MgO12Pd9V3Zr5 (P-4m2, no. 115) / ML-DFT (r2SCAN) / average speed of sound 3.34 km/s
CoNi4Ru5 (P4/mmm, no. 123) / ML-DFT (r2SCAN) / average speed of sound 3.88 km/s
CCo4Mn3 (I4/mmm, no. 139) / ML-DFT (r2SCAN) / average speed of sound 4.27 km/s
C13H10CdFAsO5 (P-1, no. 2) / ML-r2SCAN+rVV10 / average speed of sound 1.95 km/s
Ba2PtSr6 (Fm-3m, no. 225) / ML-DFT (r2SCAN) / average speed of sound 1.62 km/s
AlHgS3 (Pnma, no. 62) / ML-DFT (r2SCAN) / average speed of sound 2.10 km/s
F7Li2V (C2/c, no. 15) / ML-DFT (r2SCAN) / average speed of sound 2.56 km/s
Cs3CuF9Tl (P63/mmc, no. 194) / ML-DFT (r2SCAN) / average speed of sound 1.76 km/s
La4Mg2Sr (R-3m, no. 166) / ML-DFT (r2SCAN) / average speed of sound 1.91 km/s
Ca4O11V4 (P1, no. 1) / ML-r2SCAN+U / average speed of sound 4.96 km/s
GaMnTi6 (Pm-3, no. 200) / ML-DFT (r2SCAN) / average speed of sound 3.64 km/s
Cu4MgO5 (R3m, no. 160) / ML-DFT (r2SCAN) / average speed of sound 2.92 km/s
Ba3Al16Cu4Sn6Au6 (P-4m2) / ML-DFT (r2SCAN) / average speed of sound 2.68 km/s
Al5B8Sn2Sr (R-3m, no. 166) / ML-DFT (r2SCAN) / average speed of sound 4.60 km/s
AgIn2La3Te8 (I-42d, no. 122) / ML-r2SCAN+rVV10 / average speed of sound 1.84 km/s
Y4CuMg3 (P4/mmm) / ML-DFT (r2SCAN) / average speed of sound 2.88 km/s
Al2Ga2Pd7Zn7 (C2/m, no. 12) / ML-DFT (r2SCAN) / average speed of sound 2.49 km/s
NiO4TcZn (C2221, no. 20) / ML-r2SCAN+U / average speed of sound 3.59 km/s
CoNbRhRu (P-1, no. 2) / ML-DFT (r2SCAN) / average speed of sound 3.60 km/s
Ir3La (R-3m, no. 166) / ML-DFT (r2SCAN) / average speed of sound 2.05 km/s
In2O6PbTi (P1, no. 1) / ML-DFT (r2SCAN) / average speed of sound 3.00 km/s
BiO3Te (P3221, no. 154) / ML-r2SCAN+U / average speed of sound 1.90 km/s
Nd4As2Se10S (Pm) / ML-DFT (r2SCAN) / average speed of sound 2.25 km/s
Sr2YSc3NiAu (P3m1) / ML-DFT (r2SCAN) / average speed of sound 2.08 km/s